# Properties predicted by machine learning for possibly hypothetical materials

Task: estimate the ML-r2SCAN result for Sc$_{3}$K$_{4}$SbO$_{8}$ (Pm, monoclinic).
Answer: isochoric specific heat at 298 K 0.61 J/(g K)

Task: estimate the ML-r2SCAN+U result for Fe$_{11}$Cr$_{3}$Li$_{12}$P$_{2}$O$_{32}$ (Pmma, orthorhombic).
Answer: isochoric specific heat at 298 K 0.74 J/(g K)

Q: What does ML-r2SCAN give for TiSc$_{3}$Ag$_{3}$S$_{8}$ (R$\bar{3}$m, rhombohedral)?
A: The isochoric specific heat at 298 K is 0.45 J/(g K).

Q: What does ML-r2SCAN+rVV10 give for La$_{2}$OF$_{4}$ (C2/c, monoclinic)?
A: The isochoric specific heat at 298 K is 0.41 J/(g K).

Q: What does ML-r2SCAN give for ordered Cs$_{0.5}$Na$_{0.5}$F (C2/c, monoclinic)?
A: The isochoric specific heat at 298 K is 0.48 J/(g K).

Task: estimate the ML-r2SCAN+rVV10 result for Mg3BiC (R3m).
Answer: isochoric specific heat at 298 K 0.36 J/(g K)

Task: estimate the ML-r2SCAN result for half-Heusler PdDySb.
Answer: isochoric specific heat at 298 K 0.18 J/(g K)

Task: estimate the ML-r2SCAN result for Hf$_{4}$C$_{3}$As (R$\bar{3}$m, rhombohedral).
Answer: isochoric specific heat at 298 K 0.20 J/(g K)

Q: What does ML-r2SCAN give for Y2SiO (I-42d)?
A: The isochoric specific heat at 298 K is 0.40 J/(g K).

Task: estimate the ML-r2SCAN result for InZn$_{3}$Al$_{2}$Mn$_{4}$Sb$_{2}$ (P2$_{1}$/m, monoclinic).
Answer: isochoric specific heat at 298 K 0.34 J/(g K)

Q: What does ML-r2SCAN give for Al$_{9}$Ti$_{3}$Li$_{9}$Si$_{3}$N$_{4}$ (P2/m, monoclinic)?
A: The isochoric specific heat at 298 K is 0.93 J/(g K).

Task: estimate the ML-r2SCAN result for TaBiLa$_{2}$O$_{6}$ (P$\bar{3}$1c, trigonal).
Answer: isochoric specific heat at 298 K 0.27 J/(g K)

Q: What does ML-r2SCAN+rVV10 give for In$_{5}$ScS$_{9}$ (P6$_{3}$cm, hexagonal)?
A: The isochoric specific heat at 298 K is 0.38 J/(g K).

Task: estimate the ML-r2SCAN result for Ir$_{4}$Mg$_{3}$Ge$_{4}$ (I$\bar{4}$3m, cubic).
Answer: isochoric specific heat at 298 K 0.23 J/(g K)

Task: estimate the ML-r2SCAN result for AlNdTeO$_{6}$ (P$\bar{3}$1c, trigonal).
Answer: isochoric specific heat at 298 K 0.41 J/(g K)

Task: estimate the ML-r2SCAN+U result for CrTiF6 (P-1).
Answer: isochoric specific heat at 298 K 0.76 J/(g K)

Q: What does ML-r2SCAN+U+rVV10 give for zinc peroxide (C2/m, monoclinic)?
A: The isochoric specific heat at 298 K is 0.60 J/(g K).

Q: What does ML-r2SCAN give for IrHg$_{2}$S$_{4}$ (P4$_{1}$22, tetragonal)?
A: The isochoric specific heat at 298 K is 0.22 J/(g K).

Q: What does ML-r2SCAN give for Mo3B2 (P4/mbm)?
A: The isochoric specific heat at 298 K is 0.32 J/(g K).

Q: What does ML-r2SCAN+U give for FePdF6 (R-3)?
A: The isochoric specific heat at 298 K is 0.61 J/(g K).

Q: What does ML-r2SCAN give for Ni$_{4}$AlAuS$_{8}$ (P1, triclinic)?
A: The isochoric specific heat at 298 K is 0.42 J/(g K).

Task: estimate the ML-r2SCAN result for RhPuMgO$_{6}$ (P$\bar{3}$1c, trigonal).
Answer: isochoric specific heat at 298 K 0.38 J/(g K)

Task: estimate the ML-r2SCAN result for Au2Zn3Ge (Fd-3m).
Answer: isochoric specific heat at 298 K 0.22 J/(g K)

Task: estimate the ML-r2SCAN+U result for MnSO$_{4}$Cl (C2/c, monoclinic).
Answer: isochoric specific heat at 298 K 0.65 J/(g K)